# Surrogate-model predictions for materials that may not exist

crystal	symmetry	method	shear modulus [GPa]
MgIn2Se3	P3m1	ML-DFT (r2SCAN)	12.3
PtInF7	P21/c	ML-DFT (r2SCAN)	28.0
PbZnTeO6	P41	ML-DFT (r2SCAN)	59
V2GeCo	P42/mmc	ML-DFT (r2SCAN)	106